{"formula": "FrOCN", "sg": "Ima2", "xc": "ML-r2SCAN", "conduction-band effective mass [mₑ]": 0.46}
{"formula": "C3H7MgNO7", "sg": "P212121", "xc": "ML-r²SCAN+rVV10", "conduction-band effective mass [mₑ]": 7.5}